Estimated by a model fitted to DFT

sapphire (Al2O3), Ta occupying one Al site with substitutional Zn on the Al site as its nearest neighbour
functional: ML-HSE06
remark: shallow levels aren't counted
energy of the -2/-3 transition above the valence band top: 7.83 eV

bixbyite Y2O3, Sn at an Y site paired with interstitial O
functional: estimated HSE06
remark: shallow levels aren't counted
transition level above valence band (+1/-1): 1.85 eV

rock-salt MgO, +1 state of As interstitial
functional: estimated r2SCAN
energy barrier for diffusion (excluding formation): 1.08 eV

bixbyite Sc2O3, interstitial C atom directly beside the Zn-on-Sc substitution
functional: ML-HSE06
pair binding energy at total charge 0: 1.27 eV

fluorite CaF2, Mn on Ca's site next to Si on Ca's site
functional: ML-HSE06
binding energy (positive if they attract) (between neutral defects): 0.97 eV

2H-AlN, Nb on the Al site beside Ga substituting for Al
functional: ML-estimated HSE06
energy released by the reaction Ga_Al(0) + Nb_Al(+2) → Ga_Al–Nb_Al(+2): 0 eV

Si-I, complex of Ba substituting for Si and a Ni_i interstitial
functional: ML-predicted HSE06
neutral complex dissociation energy: 0.89 eV

sinoite (Si2N2O), Li_Si-Li_Si complex
functional: surrogate HSE06
binding energy associated with Li_Si(-1) + Li_Si(-1) → Li_Si–Li_Si(-2): 1.5 eV

HfO2 (P2_1/c), interstitial vanadium diffusion, monoclinic, triply positive
functional: ML-r²SCAN
migration barrier: 2.62 eV

zincite (ZnO), single Te atom replacing O adjacent to Nb at a site normally held by Zn
functional: surrogate HSE06
binding energy associated with Nb_Zn(+3) + Te_O(0) → Nb_Zn–Te_O(+3): 0.19 eV

rutile SnO2, Ge_Sn-Hf_Sn complex
functional: ML-HSE06
fixed-charge binding energy for Ge_Sn(0) + Hf_Sn(0) → Ge_Sn–Hf_Sn(0): 0.06 eV

rhombohedral LaAlO3 (R-3c), single Be atom replacing La paired with interstitial La at nearest-neighbour distance
functional: surrogate HSE06
binding energy with pair and constituents neutral: 7.53 eV

zinc-blende InP, interstitial Ni atom adjacent to B on the In sublattice
functional: ML-predicted HSE06
association energy for B_In(0) + Ni_i(+1) → B_In–Ni_i(+1): 0.29 eV

Hf0.5Zr0.5O2 in hafnia's polar orthorhombic form, with Hf and Zr in alternate (001) planes, Y-on-Hf substitution and Ag on the Hf sublattice on neighbouring sites
functional: surrogate HSE06
binding energy (attraction positive) for Ag_Hf(-2) + Y_Hf(-1) → Ag_Hf–Y_Hf(-3): -0.17 eV

hexagonal BN, first-neighbour pair formed by interstitial Li and a single B vacancy
functional: ML-estimated HSE06
energy gain upon v_B(-2) + Li_i(+1) → v_B–Li_i(-1): 5.18 eV

Ge, mobile interstitial Y in charge state +1, diamond-cubic
functional: ML-r2SCAN
activation energy for migration: 1.38 eV